# Neural-network predictions (not calculations)

According to ML-HSE06 hybrid DFT, K2Na4Co2O5 in P42/mnm has an optical permittivity ε_opt of 2.99.